Crystal  Symmetry  System  Theory  Remark  Result
hexagonal HgW$_{2}$Se$_{2}$S$_{2}$  P6$_{3}$/mmc  S-on-Se antisite (S$_\text{Se}$)  ML-r2SCAN+rVV10 with HSE06 band edges  further charges may be stable  acceptor level (0/-1) below E$_{c}$ 0.01 eV
tetragonal Li$_{2}$Ti$_{2}$Mn$_{3}$CrSi  I4/mmm  -  ML-r²SCAN  -  hydrostatic bulk modulus 63 GPa
monoclinic CsRbNpInO$_{6}$  P2$_{1}$  -  ML-r2SCAN+SOC  -  r2SCAN E$_{g}$ w/ SOC 0.86 eV
rhombohedral K$_{2}$TiTe$_{3}$O$_{12}$  R-3m  -  ML-r²SCAN  -  density-of-states mass m$_{d}$* for holes 7.6 mₑ
Ti$_{3}$InN(100)/InN(11-20)  -  -  ML-r2SCAN+rVV10 with HSE06 band edges  this method failed a lab check  p-type SBH 1.44 eV
triclinic BaBi$_{2}$OF$_{10}$  P-1  -  ML-r²SCAN  -  CB1–CB2 separation 0.45 eV
tetragonal Fe-Ni-In-Be compound FeNi$_{2}$InBe  P4/mmm  -  ML-r²SCAN  -  maximum integrated spin magnetization within an atomic sphere 2.49 μB
orthorhombic La-In compound La$_{3}$In$_{11}$  Immm  -  ML-r²SCAN  -  wavelength of the reflectance dip 485 nm